# Neural-network predictions for real and hypothetical materials

When Na₂Se·5H₂O in Cmcm is calculated with ML-r2SCAN+rVV10, the electron effective mass m* is 0.4 mₑ. When a TiNbZnSn(010) slab in Pmmm is calculated with ML-r2SCAN, the WF is 4.2 eV. We ran ML-r2SCAN+rVV10 on a-Si₀.₉Nb₀.₁O₂.₀₅ (remark: a learned potential made the glass) and found that its ΔE_form is -3.0 eV atom⁻¹. When the AlAs₀.₁₂₅Sb₀.₈₇₅/Hg₀.₁₈₇₅Cd₀.₈₁₂₅S heterojunction on InAs(110) is calculated with ML-HSE06 + SOC (remark: this method failed a lab check), the conduction band offset ΔE_c (positive if lower in AlAs₀.₁₂₅Sb₀.₈₇₅) is -1.4 eV. We ran ML-HSE06 on a learned potential's paths on migration of the silicon interstitial in Si₃BP₅ in P1 (ion charge: 3, path: the easiest) and found that its migration barrier E_m is 0.8 eV. We ran ML-r2SCAN on the neutral titanium vacancy (V_Ti) in Ti₃Ru₄Sn in Pmmm (μ_Ti at the Ti-rich limit) and found that its ΔE_f is 3.5 eV. We ran ML-r2SCAN with HSE06's shift on amorphous Hf43Ni33P24 oxide (remark: a learned potential made the glass; this method failed a lab check) and found that its estimated optical gap E_opt from Tauc extrapolation is 5.2 eV. When Si₁₅Pb₂C₂O₃₆ in C2/c is calculated with ML-HSE06, the estimated bandgap energy is 5.9 eV. We ran an ML model of a dielectric-dependent hybrid + SOC on the La₀.₅Y₀.₅Al₀.₅In₀.₅O₃/Ba₀.₅Sr₀.₅TiO₃ heterojunction on BaTiO₃(001) (remark: this method failed a lab check) and found that its conduction band offset ΔE_c (positive if lower in La₀.₅Y₀.₅Al₀.₅In₀.₅O₃) is -2.5 eV. When P-3m1 BaMg2As2(10-11) on P42/mnm MgF2(100) is calculated with ML-r2SCAN+rVV10 with HSE06 band edges, the valence band offset ΔE_v (positive if lower in MgF₂) is 6.8 eV. When the Al₀.₅₆₂₅Ga₀.₄₃₇₅Sb/In₀.₇₅Ga₀.₂₅As heterojunction on GaSb(001) is calculated with ML-HSE06 + SOC (remark: this method failed a lab check), the conduction band offset ΔE_c (positive if lower in Al₀.₅₆₂₅Ga₀.₄₃₇₅Sb) is -1.3 eV. We ran ML-r2SCAN on Na15FeMo8O32 in R-3m and found that its estimated bandgap energy is 0.1 eV. When RbTi₂I₆ in C2 is calculated with ML-r2SCAN+U+rVV10, the electron effective mass m* is 6 mₑ. We ran ML-r2SCAN on Ni3Mn in I-4 and found that its ħω_p is 3.7 eV. When Sc5Si3 on N-terminated diamond(110) is calculated with ML-r2SCAN with HSE06 band edges (remark: this method failed a lab check), the Φ_Bn is 2.6 eV. When the oxygen vacancy (V_O) in Sc₂SO₄ in P1̄ is calculated with ML-DD-RSH-CAM (remark: further charges may be stable), the trap level E_t − E_v (+/0) is 2.3 eV.